Estimates, from a fitted model

Columns: ML-estimated highest phonon frequency [cm⁻¹]; ML-estimated tensile modulus [GPa]
Zr₀.₁SiNb₁.₉ is 430 287
Hf₀.₁₃Zr₀.₈₇SiO₄ is 1014 273
NdAuO₃ is 645 143
Li₂Cs₄Fe₂O₅ is 680 42.6
BaRe₂As₂I₄ is 277 27.8
Fe₀.₆₈₆Ga₀.₀₁₄Mg₀.₂Mn₀.₁O₂H₂ is 3074 85
Rb₃BCl₆ is 694 15.2
HN₃ is 3565 15.0
Ir₄Rh₉ is 232 430
cubic SrCr₂Se₄ (space group Fd-3m, #227) is 277 66
Ce₂MnCo₂PO₁₀ is 932 132
MoSi3 is 449 348
BaC₂K₂O₆ is 1384 39.2
Li₃VH₂O₅ is 1990 60
Lu₂MgIn₄Ge₂Se₆ is 272 62
Eu₀.₉₆In₀.₀₄S is 201 85